Estimated by a model fitted to DFT

crystal; space group; case; functional; result
CdTe; -; interstitially diffusing Hf in charge state +3, zinc-blende; ML-estimated r2SCAN; migration energy 1.17 eV
ZnSe; F-43m; interstitially diffusing W carrying total charge +2, zinc-blende; ML-r2SCAN; hopping barrier for long-range diffusion 1.18 eV
BN; -; Cu interstitial carrying total charge 0, zinc-blende; ML-estimated r2SCAN; diffusion barrier 0.68 eV
Ti; P63/mmc; Na migration by the vacancy mechanism, hcp, on Ti's site, paired with a vacancy of Ti; surrogate r2SCAN; energy barrier for diffusion (excluding formation) 0.94 eV
β-Ga2O3; -; W interstitial in the +3 charge state; estimated r2SCAN; long-range migration barrier 1.53 eV
GeO2; P42/mnm; migration of interstitial Be, rutile, charge +2; ML-r2SCAN; rate-limiting migration barrier 0.63 eV
tetragonal ZrO2; -; As(i)^+5; ML-r2SCAN; kinetic barrier to long-range diffusion 2.62 eV
monoclinic HfO2; -; N interstitial [-3]; surrogate r2SCAN; kinetic barrier to long-range diffusion 2.32 eV
TiO2; I41/amd; migration of interstitial Pd, anatase, charge 0; estimated HSE06; migration barrier 0.96 eV
BeO; P63mc; I interstitial in charge state +1, wurtzite; estimated HSE06; migration barrier 1.94 eV
C54 TiSi2; -; Al_Si–V_Si pair; ML-r2SCAN; long-range migration barrier 1.04 eV
SiC; P63mc; interstitial ruthenium diffusion, 4H, charge +1; ML-predicted r2SCAN; migration energy 2.17 eV
silicon; -; Pt on the Si site paired with a Si vacancy with charge 0; ML-estimated r2SCAN; energy barrier for diffusion (excluding formation) 1.36 eV
bcc Ta; -; interstitial F atom; ML-r2SCAN; kinetic barrier to long-range diffusion 0.74 eV
GaP; F-43m; F_P–V_P complex in charge state +3, zinc-blende; ML-r2SCAN; migration barrier 2.41 eV
YOF; R-3m; interstitially diffusing Ti with charge +4, rhombohedral; ML-predicted r2SCAN; long-range migration barrier 1.96 eV
α-quartz SiO2; -; +3 state of I on O moving with a neighbouring V_O; estimated r2SCAN; migration barrier 3.76 eV
Si3N4; P63/m; C_int carrying total charge 0, β-phase; surrogate r2SCAN; rate-limiting migration barrier 1.14 eV
TiC; Fm-3m; Bi_Ti + V_Ti complex, rock-salt; ML-predicted r2SCAN; diffusion barrier 5.17 eV
ZnO; P63mc; Br_O + V_O complex with charge +3, wurtzite; estimated HSE06; migration enthalpy 1.79 eV
SnO; -; interstitial Pt with charge 0, tetragonal; ML-estimated HSE06; migration energy 0.88 eV
rhombohedral lithium tantalate; -; interstitial vanadium diffusion, +5 charge state; ML-estimated r²SCAN; migration barrier 3.02 eV
MgO; -; Ti_i with charge +1, rock-salt; ML-HSE06; migration barrier 0.9 eV
InP; F-43m; Mo atom at an interstitial site in the +2 charge state, zinc-blende; ML-predicted r2SCAN; migration barrier 1.19 eV
zinc-blende AlAs; -; La substituting Al and migrating via a Al vacancy in charge state -3; ML-estimated r2SCAN; activation energy for migration 2.32 eV
zircon, ZrSiO4; -; Fe interstitial carrying total charge +1; ML-r2SCAN; long-range migration barrier 0.41 eV
La2O3; P-3m1; interstitial Ta in charge state 0, hexagonal; ML-r2SCAN; activation energy for migration 1.28 eV
wurtzite GaN; -; -1 state of vacancy-mediated Re_Ga (V_Ga partner); estimated HSE06; energy barrier for diffusion (excluding formation) 3.24 eV
AlN; -; Sb interstitial with charge +3, wurtzite; ML-r2SCAN; energy barrier for diffusion (excluding formation) 1.99 eV
HfSiO4; -; Mn in interstitial configuration [+2], zircon-type; ML-predicted r2SCAN; migration barrier 0.41 eV
bulk 2H-MoS2; -; Sb interstitial in charge state +1; surrogate HSE06; migration enthalpy 0.81 eV
Al2O3; C2/m; 0 state of Sb in interstitial configuration, θ-phase; estimated r2SCAN; rate-limiting migration barrier 0.29 eV